# A fitted model's guesses (not first-principles results)

According to ML-DFT (r2SCAN), Ba4InSn7PdPt7 in P-6m2 has a net magnetic moment of 0.00 μB per atom.
According to ML-DFT (r2SCAN), orthorhombic TiNi6Al6 in Immm, No. 71 has a states at Fermi level of 0.51 per eV per atom.
According to ML-r²SCAN shifted to the HSE06 gap, monoclinic Sr2Hf2ScAg6F21 in C2/c, No. 15 has a birefringence at 589 nm of 0.012.
According to ML-r²SCAN+U shifted to the HSE06 gap, MnSnWO6 in P-31c has a predicted onset above band gap of 0.15 eV.
According to ML-r²SCAN+rVV10 shifted to the HSE06 gap, CsICl4 in C2/c has a birefringence at long wavelengths of 0.3.
According to ML-DFT (r2SCAN), orthorhombic Sr2NdGaS5 in Cmc2_1, No. 36 (remark: 4f levels left out) has a predicted gap slope with log volume of 1.3 eV.
At the ML-hybrid DFT (HSE06) level, monoclinic CeSn2O6 in C2/m, No. 12 shows an electronic polarisability of 15 Å³ per formula unit.
According to ML-DFT (r2SCAN), YTa4S8 in P63/mmc has a cohesive energy with spin-orbit coupling of 5.9 eV/atom.
According to ML-DFT (r2SCAN), orthorhombic La12Ni5Sn in Immm, No. 71 has a resistivity times mean free path of 30 ×10⁻¹⁶ Ω m².
At the ML-r²SCAN+rVV10 level, an Ir (001)/Ni2Si (100) (Co2Si structure) stack (remark: this method failed a lab check) shows a contact angle of 71 degrees.
At the ML-hybrid DFT (HSE06) level, monoclinic HgMn2(GdO3)2 in P2_1/c, No. 14 shows a net magnetic moment of 0.00 μB per atom.
At the ML-r²SCAN+U and HSE06 level, cubic Co3MnSe4 in P-43m, No. 215 shows a largest shear d of 10 pC/N.
According to ML-DFT (r2SCAN), Ag3Sn2As3P6 in I-43m has a total infrared intensity of 1506 km/mol.
At the ML-DFT (r2SCAN) level, monoclinic HgWO3F2 in P2_1/m, No. 11 shows a distance to the next conduction band of 0.1 eV.
According to ML-r²SCAN+rVV10, orthorhombic InAsTe in Pnma, No. 62 has a zero point energy of 23 meV/atom.
At the ML-DFT (r2SCAN) level, YAgTeSe4 in Imma shows a hole Frohlich coupling of 1.0.
According to ML-r²SCAN+rVV10, tetragonal AgInGeTe4 in I-4, No. 82 has a vibrational free energy (600 K) of -232 meV/atom.
At the ML-DFT (r2SCAN) level, MgB in R-3m shows an interband ε2 (1.5 eV) of 15.
According to ML-r²SCAN+U, triclinic Co2FeOsO6 in P-1, No. 2 (T/K = 300) has a frequency below which heat is carried (50%) of 59 cm-1.
At the ML-DFT (r2SCAN) level, Zn12In8Cu15Au5 in I4/mmm shows a colour CIELAB (L*) of 89.
According to ML-hybrid DFT (HSE06), Ba2SnS4 in Pnma has a refractive index of 2.1.
According to ML-r²SCAN+rVV10, P-6m2 WN(10-10) on Pnma Na2S5(011) has an interface dipole of 0.7 eV.
At the ML-r²SCAN+rVV10 shifted to the HSE06 gap level, triclinic NbSe2Br2 in P-1, No. 2 shows an onset of direct absorption at 10 per μm of 2.8 eV.
According to ML-r²SCAN with HSE06 band edges, O-site C in trigonal GeSiO4 in P3_121, No. 152 (at the defect's most favorable μ limit) (remark: further charges may be stable) has a formation energy with Fermi level at valence band top (charge -1) of 9.5 eV.
At the ML-r²SCAN+rVV10 level, tetragonal Sc5SiTe4 in I4/m, No. 87 shows a colour CIELAB (L*) of 64.
According to ML-DFT (r2SCAN), tetragonal LuBi(AsO4)2 in I-4m2, No. 119 has a Poisson ratio of 0.33.
At the ML-r²SCAN + spin-orbit coupling level, monoclinic RbGe2Cl5 in Cc, No. 9 shows a conduction spin splitting coefficient α of 0.165 eV Å.
According to ML-r²SCAN+U, monoclinic UTi6CuNiO13 in C2/c, No. 15 has a vibrational free energy (200 K) of 54 meV/atom.
According to ML-r²SCAN+rVV10, AgBi in P21/m has an interband ε2 (0.5 eV) of 56.
According to ML-r²SCAN+U shifted to the HSE06 gap, rhombohedral PbNiF6 in R-3, No. 148 has a refractive index at 589 nm (across c) of 1.7.
According to ML-r²SCAN + spin-orbit coupling, rhombohedral As2H20C15O6 in R3, No. 146 has a valence spin splitting coefficient α of 0.078 eV Å.
According to ML-DFT (r2SCAN), tetragonal Cr5Ge4Sb6Pd18Rh27 in P4/mmm, No. 123 has a resistivity times mean free path along best axis of 12 ×10⁻¹⁶ Ω m².